Estimates, from a fitted model

For each compound: ML-estimated formation enthalpy [eV/atom]; ML-estimated θ_D [kelvins]; ML-estimated heat conductivity [W/(m K)]
PdY is -0.86, 244, 47.6
Mn₂Ni is -0.13, 411, 25.3
Ho₂S₇Ti₂ is -1.84, 323, 0.93
NiC3 is 0.36, 693, 36.5
Na₁₈O₁₇Pb₃Si is -1.71, 349, 1.87
La₃Nb₂O₃₄Sb₉Sr₂ is -2.35, 421, 2.34
cesium phosphate is -2.45, 189, 0.84
RuSn3 (space group P42/mnm) is -0.19, 258, 4.49